Surrogate-model predictions for materials that may not exist

La4Mg2Sc9Fe16P3 [P4/mmm] by ML-r²SCAN => unscreened plasma frequency 2.2 eV
Sc₃AuAl₃Sn₂ [P4/mmm, #123] by ML-r²SCAN => unscreened plasma frequency 3.7 eV
FeZnGe₄ [I4/mcm, #140] by ML-r2SCAN, from the Fermi surface => average unscreened plasma frequency 2.3 eV
Ce₃CaS₄ [P4/nmm, #129] by ML-r²SCAN => unscreened plasma frequency 3.4 eV
RuRh₆Ga [P4/mmm, #123] by ML-r²SCAN => unscreened plasma frequency 4.8 eV
Li3Mg2 [R-3m] by ML-r²SCAN => Drude plasma frequency calculated with r2SCAN 6.4 eV
Rh6Zn5Si [Immm] by ML-r²SCAN => unscreened plasma frequency 5.9 eV
Ti2GeN [P63/mmc] by ML-r2SCAN, from the Fermi surface => average unscreened plasma frequency 5.2 eV
MgAu6Ge [P4/mmm] by ML-r²SCAN => unscreened plasma frequency 6.0 eV
AgMnAlS₄ [Imma, #74] by ML-r²SCAN => unscreened plasma frequency 0.7 eV
Pr₆Y₂Co₄₅Ag₁₅Te₈ [C2/m, #12] by ML-r²SCAN => unscreened plasma frequency 2.3 eV
Ni15PtMg4 [I4/mmm] by ML-r²SCAN => unscreened plasma frequency 4.2 eV
Ca2Ag3AuGa4 [P-4m2] by ML-r²SCAN => unscreened plasma frequency 5.8 eV
Sr₃La₃P₈Pd₈ [Immm, #71] by ML-r²SCAN => unscreened plasma frequency 2.7 eV
Sr₂Ca₂Pd₃ [C2/m, #12] by ML-r²SCAN => unscreened plasma frequency 3.0 eV
Ca₂Zn₂In [Cmmm, #65] by ML-r²SCAN => unscreened plasma frequency 5.5 eV